Approximate values: calculated results with some random noise added.

For a system consisting of the N<sub>i</sub>-S<sub>O</sub> complex in monoclinic HfO<sub>2</sub> (No. 14) (remark: S_O–N_i(-1) can rearrange into a lower defect; S_O–N_i can rearrange into a lower defect; a level of S_O–N_i may be missing), the approximate PBE0 metastable transition level above valence band (-1/-2) is about 3.9 eV.
For the metastable transition level above valence band (+2/+1) of the V<sub>In</sub>-W<sub>In</sub> complex in cubic In<sub>2</sub>O<sub>3</sub>, approximate HSE yields 1.4 eV.
Evaluating the metastable transition level above valence band (+4/+3) for the F<sub>O</sub>-C<sub>O</sub> complex in bixbyite In<sub>2</sub>O<sub>3</sub> with approximate r²SCAN gives about 1.1 eV.
Based on approximate r²SCAN, the metastable transition level above valence band (-3/-4) for the point defect V<sub>Ti</sub> in antiferrodistortive SrTiO<sub>3</sub> (remark: sensitive to the host's soft mode; the perfect host can distort, which the reference lacks; v_Ti can rearrange into a lower defect) is estimated at 0.3 eV.
Within approximate r²SCAN, the metastable transition level above valence band (+1/0) for the H<sub>i</sub>-Ga<sub>Al</sub> complex in wurtzite AlN comes to 3.7 eV.
The approximate r²SCAN prediction for the metastable transition level above valence band (+3/+2) of the Ta<sub>Hf</sub>-N<sub>O</sub> complex in baddeleyite-type HfO<sub>2</sub> is about 0.48 eV.
The table lists the approximate HSE metastable transition level above valence band (+3/+2) for the F<sub>i</sub>-C<sub>O</sub> complex in α-quartz SiO<sub>2</sub> (remark: C_O–F_i(+3) can rearrange into a lower defect; C_O–F_i(+3) may not be converged; C_O–F_i can rearrange into a lower defect; the host may rearrange around C_O–F_i(+3)) as 2.46 eV.
What does approximate HSE give for the metastable transition level above valence band (-1/-2) of interstitial N next to interstitial N in 4H-SiC (P63mc)? about 2.10 eV.
[approximate r²SCAN] The metastable transition level above valence band (+5/+4) for the Si<sub>Al</sub>-C<sub>O</sub> complex in alpha-Al<sub>2</sub>O<sub>3</sub> (remark: C_O–Si_Al(+5) has rearranged away from the named sites; C_O–Si_Al(+5) may not be converged; the host may rearrange around C_O–Si_Al(+5)) is about 0.1 eV.
Here the metastable transition level above valence band (+5/+4) for the N<sub>O</sub>-C<sub>O</sub> complex in HfO<sub>2</sub> (No. 29) (remark: C_O–N_O(+5) may not be converged) is given by approximate HSE as about 2.75 eV.
With exchange and correlation described by approximate PBE0, the metastable transition level above valence band (+4/+3) for the point defect N<sub>O</sub> in ordered Hf<sub>0.5</sub>Zr<sub>0.5</sub>O<sub>2</sub> (No. 7, chemically ordered alloy) is about 1.31 eV.
For Y on La's site next to interstitial H in hexagonal La2O3 (P-3m1), the approximate HSE metastable transition level above valence band (+1/0) is about 5.78 eV.
Modelling the point defect V<sub>Hf</sub> in HfO<sub>2</sub> (No. 29) (remark: v_Hf can rearrange into a lower defect) with approximate r²SCAN, one finds that the metastable transition level above valence band (-2/-3) is about 0.9 eV.
The approximate HSE metastable transition level above valence band (0/-1) for the S<sub>O</sub>-Ba<sub>Hf</sub> complex in monoclinic HfO<sub>2</sub> (No. 14) is 3.23 eV.
